## tetragonal platinum silicide Pt₄Si in P4/nmm
ML-r2SCAN results
energy of formation: -0.46 eV per atom

## trigonal Ag4 Ba3 Cu2 F24 Si3 in P31m
ML-r2SCAN results
electronic permittivity: 2.54

## rhombohedral Zr₃O (0001)/cubic Mg₂Sn (111) contact
ML-r²SCAN+rVV10 with HSE06 band edges results
remark: this method failed a lab check
electron barrier: -0.14 eV

## Ra2TmSbO6 in R-3
ML-HSE06 results
remark: 4f levels left out
estimated band gap: 5.35 eV

## a-Te₆₇Ge₂₅Ga₈
an ML model of a learned potential results
density: 5.30 g/cm³

## Si0.25Ge0.75/Si0.84375Sn0.15625 on Ge(001)
ML-HSE06 with spin–orbit coupling results
remark: this method failed a lab check
hole barrier from the first layer into the second: 0.23 eV

## Ga3AlO6 in R-3, N on O's site
ML-r²SCAN with HSE06 band edges results
remark: further charges may be stable
transition level above valence band (0/-1): 2.30 eV

## rhombohedral Ba8 Ga4 Hf1 O24 Te2 Zr1 in R3̄m
ML-DD-r²SCANH with spin-orbit coupling results
estimated band gap: 4.81 eV

## amorphous SiO2/HfO2 with an oxide layer of 50% Nb and 50% Ti
ML-r2SCAN results
remark: a learned potential made the glass; this method failed a lab check; the HfO2 is largely crystalline
threshold shift: -0.164 V

## tetragonal Cl2 La1 S2 Y1 in P4mm
ML-r2SCAN results
static permittivity: 15.9

## Ba2MgIr2 in P4/mbm, neutral Ba vacancy, Ba-rich
ML-r2SCAN results
defect formation energy: 1.98 eV

## hexagonal YCuO₂ (112̄0)/tetragonal Ba₂SnO₄ (001) interface
ML-r²SCAN+rVV10 with HSE06 band edges results
valence offset (film less substrate): 1.42 eV